Approximate values: calculated results with some random noise added.

If you need the migration barrier (in all three dimensions) for Ru migration by the interstitial mechanism in TiO2 (I41/amd, anatase, charge +2), approximate r²SCAN gives 1.7 eV.
The approximate r²SCAN functional places the migration barrier (in all three dimensions) for Be migration by the interstitial mechanism in BAs (F-43m, zinc-blende, charge +2) at about 1.4 eV.
For the migration barrier (in all three dimensions) for interstitial H diffusion in bixbyite O3Sc2 (Ia-3, singly positive), the approximate r²SCAN value is 1.19 eV.
Method: approximate r²SCAN; property: migration barrier (in all three dimensions); structure: v_Ti-mediated Al_Ti diffusion in rock-salt NTi (Fm-3m) (remark: The lowest form has the vacancy as far from the guest as the definition allows, so they may repel, and be kept together only by the definition); value: 4.15 eV.
Within the approximate r²SCAN approximation, the migration barrier (in all three dimensions) for interstitial F diffusion in rock-salt NZr (Fm-3m) takes the value 1.76 eV.
For a system consisting of interstitial N diffusion in diamond-cubic Ge (Fd-3m, singly positive) (remark: The final single points moved r2SCAN's barrier by -0.13 eV, so it depends on the k-points, or on which electronic state a run finds), the approximate r²SCAN migration barrier (in all three dimensions) is about 0.8 eV.
For interstitial Zr diffusion in rock-salt MgO (Fm-3m, doubly positive, unpaired electrons: 2) (remark: In r2SCAN a form with the displaced host atom further from the guest, or the host further rearranged, lies up to 0.6 eV below the lowest compact form; If the spin changes on the way, to 0 unpaired electrons, the barrier in r2SCAN could be as low as 0.55 eV; If the spin changes on the way, to 0 unpaired electrons, the barrier in HSE06 could be as low as 0.45 eV), the migration barrier (in all three dimensions) at the approximate HSE06 level of theory is about 1.09 eV.
The migration barrier (in all three dimensions) obtained with approximate HSE06 for interstitial O diffusion in zinc-blende GaP (F-43m, net charge 0) is about 1.98 eV.
Property: migration barrier (in all three dimensions); system: interstitial Mg diffusion in rhombohedral FOY (R-3m, doubly positive) (remark: The lowest form's or the saddle's largest moves, in the smaller cell and then in HSE06, add up to over 0.8 Å, so HSE06's value is less sure); approximate r²SCAN value: 3.02 eV.
[approximate r²SCAN] The migration barrier (along [0 1 0]) for K migration by the interstitial mechanism in HfO2 (P21/c, monoclinic, charge +1) is about 1.84 eV.
For interstitial Ta diffusion in zinc-blende GaP (F-43m, net charge 0, unpaired electrons: 1) (remark: The search reached its limit of time before it had tried every likely hop, so a lower path is likelier than usual; If the spin changes on the way, to 3 unpaired electrons, the barrier in r2SCAN could be as low as 1.66 eV; If the spin changes on the way, to 3 unpaired electrons, the barrier in HSE06 could be as low as 1.70 eV), the migration barrier (in all three dimensions) at the approximate r²SCAN level of theory is about 2.08 eV.
Within approximate r²SCAN, the migration barrier (in all three dimensions) for H migration by the interstitial mechanism in TiN (Fm-3m, rock-salt) comes to about 0.04 eV.
The value we adopt for the approximate r²SCAN migration barrier (within the (0 0 1) plane) of interstitial Ga diffusion in rhombohedral LiO3Ta (R3c, triply positive) is about 2.8 eV.
Density functional theory with approximate HSE06 puts the migration barrier (along [0 0 1]) for interstitial Pd diffusion in orthorhombic N2OSi2 (Cmc2_1, net charge 0) at 0.27 eV.
Estimated migration barrier (within the (0 0 1) plane) for S migration by the interstitial mechanism in YOF (R-3m, rhombohedral, charge +2) (remark: In r2SCAN a form with the displaced host atom further from the guest, or the host further rearranged, lies up to 0.6 eV below the lowest compact form; In r2SCAN the search met a form with two or more host atoms on other elements' sites, 2.3 eV under the path's top) (approximate r²SCAN): 1.85 eV.
The approximate r²SCAN functional places the migration barrier (in all three dimensions) for v_Ni-mediated Pt_Ni diffusion in fluorite-type NiSi2 (Fm-3m) (remark: In r2SCAN the search met a form with two or more host atoms on other elements' sites, 3.0 eV under the path's top; The r2SCAN search in 96 sites also met a path whose top is at only about 2.9 eV) at 3.72 eV.
If approximate HSE06 is used for interstitial Pd diffusion in β-N4Si3 (P6_3/m, net charge 0), the resulting migration barrier (along [0 0 1]) is 0.31 eV.
